Estimated by a model fitted to DFT

1. film of cubic Co(100) on orthorhombic PtGe(001): ML-predicted r²SCAN+rVV10 work of separation per unit area 2.97 J m⁻²
2. film of cubic PbS(100) on rhombohedral InSe(0001): ML-predicted r²SCAN+rVV10 work of separation per unit area 0.29 J m⁻²
3. film of cubic Ir2P(111) on cubic CdF2(111): ML-predicted r²SCAN+rVV10 (remark: this method failed a lab check: work of separation) work of separation per unit area 0.73 J m⁻²
4. Ni(001) in contact with Ta-terminated Ta2B(001): ML-predicted r²SCAN+rVV10 (remark: this method has passed no lab check, and failed one on pairs that react) interface separation energy 5.44 J m⁻²
5. film of hexagonal CuS(0001) on rhombohedral RbSmO2(0001): ML-predicted r²SCAN+rVV10 (remark: this method failed a lab check: work of separation) work of separation per unit area 0.82 J m⁻²
6. film of orthorhombic YSi(010) on orthorhombic Pd3Te2(021): ML-predicted r²SCAN+rVV10 work of separation per unit area 2.74 J m⁻²
7. P63/mmc Ti3AlC2(0001) on P6/mmm VB2(10-11): ML-predicted r²SCAN+rVV10 work of separation per unit area 4.7 J m⁻²
8. film of tetragonal Pt2Si(100) on TiO2(100) [P42/mnm]: ML-predicted r²SCAN+rVV10 (remark: this method failed a lab check: work of separation) work of separation per unit area 0.73 J m⁻²
9. film of cubic HfC(100) on cubic ThTe(110): ML-predicted r²SCAN+rVV10 work of separation per unit area 1.6 J m⁻²
10. film of tetragonal ZrO2(100) on cubic YN(100): ML-predicted r²SCAN+rVV10 work of separation per unit area 2.09 J m⁻²
11. film of orthorhombic Pt2Ge3(100) on hexagonal GaN(10-10): ML-predicted r²SCAN+rVV10 (remark: this method failed a lab check: work of separation) work of separation per unit area 1.94 J m⁻²
12. Fd-3m YRh2(110) on F-43m AlSb(110): ML-predicted r²SCAN+rVV10 (remark: this method failed a lab check: work of separation) work of separation per unit area 2.62 J m⁻²
13. Fm-3m RbI(110) on I222 Ag2BaSnS4(001): ML-predicted r²SCAN+rVV10 work of separation per unit area 0.28 J m⁻²
14. F-43m SiGe(110) on Fddd Sc2Se3(001): ML-predicted r²SCAN+rVV10 work of separation per unit area 1.32 J m⁻²
15. film of orthorhombic PbO(100) on rhombohedral Sb2TeSe2(0001): ML-predicted r²SCAN+rVV10 work of separation per unit area 0.31 J m⁻²
16. Pnma NiSi(001) on P-1 Bi4O7(010): ML-predicted r²SCAN+rVV10 (remark: this method failed a lab check: work of separation) work of separation per unit area 0.92 J m⁻²
17. film of monoclinic Ta6S(100) on orthorhombic Ru2Si(010): ML-predicted r²SCAN+rVV10 work of separation per unit area 4.23 J m⁻²
18. film of cubic TbZn(110) on tetragonal CuGaSe2(101): ML-predicted r²SCAN+rVV10 (remark: this method failed a lab check: work of separation) work of separation per unit area 2 J m⁻²
19. Fd-3m Fe3O4(100) on Pnnm RuP2(101): ML-predicted r²SCAN+rVV10 (remark: this method failed a lab check: work of separation) work of separation per unit area 1.93 J m⁻²
20. film of hexagonal Pd2Ge(11-21) on orthorhombic NiSi(111): ML-predicted r²SCAN+rVV10 work of separation per unit area 3.03 J m⁻²
21. film of cubic HfC(100) on orthorhombic Nb2B3(010): ML-predicted r²SCAN+rVV10 work of separation per unit area 5.31 J m⁻²
22. film of tetragonal Ta2Ni(101) on orthorhombic PtGe2(010): ML-predicted r²SCAN+rVV10 work of separation per unit area 4.01 J m⁻²
23. Pm-3n Mo3Si(100) on R-3c Al2O3(01-12): ML-predicted r²SCAN+rVV10 (remark: this method failed a lab check: work of separation) work of separation per unit area 1.87 J m⁻²
24. film of trigonal SiTe2(0001) on tetragonal Pt2Si(100): ML-predicted r²SCAN+rVV10 work of separation per unit area 1.01 J m⁻²
25. Nb(110) on Li2O(110) (antifluorite structure): ML-predicted r²SCAN+rVV10 (remark: this method failed a lab check: a work of adhesion's change between two substrates) interface separation energy 1.71 J m⁻²
26. film of tetragonal TaO2(100) on orthorhombic PtGe(011): ML-predicted r²SCAN+rVV10 work of separation per unit area 0.75 J m⁻²
27. film of orthorhombic FeAl3Si2(110) on hexagonal TaB2(10-11): ML-predicted r²SCAN+rVV10 work of separation per unit area 2.63 J m⁻²
28. film of orthorhombic HfGe2(010) on orthorhombic HfSi(110): ML-predicted r²SCAN+rVV10 work of separation per unit area 2.59 J m⁻²
29. In(101) in contact with GaN(11−20): ML-predicted r²SCAN+rVV10 (remark: this method failed its lab check) interface separation energy 1.18 J m⁻²
30. film of tetragonal V3S(110) on cubic RbAu(110): ML-predicted r²SCAN+rVV10 (remark: this method failed a lab check: work of separation) work of separation per unit area 1.08 J m⁻²
31. TiAl(101) in contact with Mg-terminated KMgF3(001): ML-predicted r²SCAN+rVV10 (remark: this method failed a lab check: a work of adhesion's change between two substrates) interface separation energy 0.72 J m⁻²
32. film of tetragonal RuO2(110) on cubic TbMg(110): ML-predicted r²SCAN+rVV10 work of separation per unit area 5.48 J m⁻²